At the ML-r2SCAN+rVV10 level, tetragonal Sn3RhTe2 (space group #139) shows an imaginary dielectric function ε2 (interband only) at 5 eV of 6.45.
At the ML-r2SCAN meta-GGA level, triclinic Ba4Er2Al15Pd2 (space group #1) shows an imaginary dielectric function ε2 (interband only) at 5 eV of 5.41.
At the ML-r2SCAN meta-GGA level, hexagonal Rh6PtGe (space group #187) shows an imaginary dielectric function ε2 (interband only) at 5 eV of 6.58.
According to ML-r2SCAN meta-GGA, tetragonal NiIr3Co4 (space group #123) has an imaginary dielectric function ε2 (interband only) at 5 eV of 6.04.
At the ML-r2SCAN meta-GGA level, trigonal Y6Fe36Cu14Si7 (space group #156) shows an imaginary dielectric function ε2 (interband only) at 5 eV of 7.00.
According to ML-r2SCAN meta-GGA, SrCa5Pd6 (space group Immm) has an imaginary dielectric function ε2 (interband only) at 5 eV of 3.97.
According to ML-r2SCAN meta-GGA, TiAlSi (space group Cmcm) has an imaginary dielectric function ε2 (interband only) at 5 eV of 16.8.
At the ML-r2SCAN meta-GGA level, SrRhGa2 (space group Cmcm) shows an imaginary dielectric function ε2 (interband only) at 5 eV of 5.07.
According to ML-r2SCAN meta-GGA, tetragonal Sr2PdW4Ga3 (space group #115) has an imaginary dielectric function ε2 (interband only) at 5 eV of 8.08.
According to ML-r2SCAN meta-GGA, rhombohedral LaAgFe2 (space group #166) has an imaginary dielectric function ε2 (interband only) at 5 eV of 5.51.
At the ML-r2SCAN meta-GGA level, orthorhombic La2Pt9Ir (space group #65) shows an imaginary dielectric function ε2 (interband only) at 5 eV of 7.15.
At the ML-r2SCAN meta-GGA level, tetragonal Ga6Cu5Ni5Pt6S2 (space group #115) shows an imaginary dielectric function ε2 (interband only) at 5 eV of 7.06.
At the ML-r2SCAN meta-GGA level, tetragonal NbLa2Cu4Si4 (space group #125) shows an imaginary dielectric function ε2 (interband only) at 5 eV of 9.8.
At the ML-r2SCAN meta-GGA level, orthorhombic La2Pd5Zn5 (space group #47) shows an imaginary dielectric function ε2 (interband only) at 5 eV of 6.51.
According to ML-r2SCAN meta-GGA, tetragonal Sr2Rh3PdW4 (space group #115) has an imaginary dielectric function ε2 (interband only) at 5 eV of 9.1.
At the ML-r2SCAN+rVV10 level, CeC (space group Fm-3m) shows an imaginary dielectric function ε2 (interband only) at 5 eV of 8.18.
According to ML-r2SCAN meta-GGA, NPdCoSi2 (space group I-4m2) has an imaginary dielectric function ε2 (interband only) at 5 eV of 7.69.
According to ML-r2SCAN meta-GGA, hexagonal Hf2Rh2Ir2ZnSc (space group #189) has an imaginary dielectric function ε2 (interband only) at 5 eV of 13.5.
At the ML-r2SCAN meta-GGA level, hexagonal Hf3PdNi2Al3 (space group #189) shows an imaginary dielectric function ε2 (interband only) at 5 eV of 9.1.
According to ML-r2SCAN meta-GGA, Ni6SbP5 (space group I-4) has an imaginary dielectric function ε2 (interband only) at 5 eV of 8.8.
At the ML-r2SCAN meta-GGA level, Al4Zn2Cu3Ag3 (space group Pm) shows an imaginary dielectric function ε2 (interband only) at 5 eV of 4.09.
At the ML-r2SCAN meta-GGA level, orthorhombic Sc3AgSn8Pd6 (space group #64) shows an imaginary dielectric function ε2 (interband only) at 5 eV of 7.08.
According to ML-r2SCAN meta-GGA, orthorhombic Mg2Ge2P (space group #65) has an imaginary dielectric function ε2 (interband only) at 5 eV of 10.0.
At the ML-r2SCAN meta-GGA level, orthorhombic Sc2Ga5Al (space group #55) shows an imaginary dielectric function ε2 (interband only) at 5 eV of 10.2.
According to ML-r2SCAN+rVV10, monoclinic La4SbBiSe2 (space group #10) has an imaginary dielectric function ε2 (interband only) at 5 eV of 8.12.
At the ML-r2SCAN meta-GGA level, BaGeZn3 (space group I4mm) shows an imaginary dielectric function ε2 (interband only) at 5 eV of 5.84.
According to ML-r2SCAN meta-GGA, orthorhombic Y2S2Rh3 (space group #63) has an imaginary dielectric function ε2 (interband only) at 5 eV of 7.10.
At the ML-r2SCAN meta-GGA level, tetragonal Ca3RhSb12 (space group #123) shows an imaginary dielectric function ε2 (interband only) at 5 eV of 5.72.
At the ML-r2SCAN meta-GGA level, triclinic Al2TlNiPt6 (space group #1) shows an imaginary dielectric function ε2 (interband only) at 5 eV of 6.46.
At the ML-r2SCAN meta-GGA level, monoclinic Ag5Zn4 (space group #12) shows an imaginary dielectric function ε2 (interband only) at 5 eV of 3.12.
At the ML-r2SCAN meta-GGA level, SrGe6 (space group Cmcm) shows an imaginary dielectric function ε2 (interband only) at 5 eV of 8.45.
At the ML-r2SCAN meta-GGA level, Y4NiCa (space group Pmmm) shows an imaginary dielectric function ε2 (interband only) at 5 eV of 3.84.